| formula | symmetry | system | method | remark | result |
|---|---|---|---|---|---|
| Al5Co4Si10 | P4/mbm | - | ML-PBEsol | - | ρ(300 K) 54 uOhm cm |
| rhenium (0001)/Si-terminated trimolybdenum silicide (110) stack | - | - | ML-r2SCAN+rVV10 | this method failed a lab check | work of interfacial separation per unit area 4.43 J m⁻² |
| SiSe2 | I-4 | interstitial Si, in the growth that favours it most | ML-r2SCAN with HSE06 band edges | further charges may be stable | defect formation energy with EF halfway between the VBM and CBM 2.69 eV |
| barium silver bismuth oxide (Ba2AgBiO6) | P21, no. 4 | - | ML-DD-RSH-CAM with spin-orbit coupling | - | predicted energy gap 2.91 eV |
| indium tin tantalum oxide (InSnTaO6) | P321, no. 150 | at 300 K | ML-r2SCAN | - | isotopically pure lattice thermal conductivity 8.9 W/(m·K) |
| glassy In-Zn-Hf-Sn-O (cation ratio In:Zn:Hf:Sn = 46:33:12:9) | - | - | ML-r2SCAN+rVV10 | a learned potential made the glass | formation energy E_f -2.00 eV per atom |
| ordered Sn0.5Ge0.5Se2 | I-4, no. 82 | (101)-oriented surface | ML-r2SCAN+rVV10 | - | specific surface energy 0.49 J m⁻² |
| copper (111)/cadmium fluoride (110) stack | - | - | ML-r2SCAN+rVV10 with HSE06 band edges | - | ΦBn 0.92 eV |
| GeHf2O12Ti3 | P21/m, no. 11 | - | ML-r2SCAN | - | conduction-band effective mass 4.1 m_0 |
| calcium bismuth yttrium oxide (Ca2BiYO6) | P212121, no. 19 | V_Y^0, Y-rich | ML-r2SCAN | - | E_f 13.97 eV |
| calcium (111)/PdCoO2 (01−12) stack | - | - | ML-r2SCAN+rVV10 | this method failed a lab check | work of interfacial separation per unit area 3.23 J m⁻² |
| C3H5KN4O3S | P21/c, no. 14 | - | ML-r2SCAN+rVV10 | - | E_f -0.54 eV per atom |